compound, space group, functional, resistivity ρ at 300 K [μΩ·cm]
Be6Cr3Ga6Ni6Ru2, Pmma, ML-PBEsol + spin-orbit coupling, 50
Sc10Si3Sn3PN, P63/mcm, ML-r2SCAN meta-GGA, 112
CPd6Te, I4/mmm, ML-r2SCAN meta-GGA, 28.4
KBa5I4, I4/m, ML-r2SCAN meta-GGA, 64